At the ML-DFT-HSE06 level, BaSrMnO4 (I4mm) shows a predicted minimum direct energy gap of 2.22 eV.

According to ML-r²SCAN+rVV10, Sb3PO6 (P2_1) has a predicted minimum direct energy gap of 3.51 eV.

According to ML-DFT-HSE06, Cs2RbAcInCl7 (C2/m) has a predicted minimum direct energy gap of 4.51 eV.

At the ML-r²SCAN+U level, Li2FeF4 (Cmmm) shows a predicted minimum direct energy gap of 3.59 eV.